Machine-learning estimates, not calculations

wurtzite GaN (space group P63mc), (C_i–Fe_Ga) defect complex / surrogate hybrid DFT (HSE06) / binding energy (positive if they attract) (Fe_Ga(0) + C_i(+2) → Fe_Ga–C_i(+2)) 0.35 eV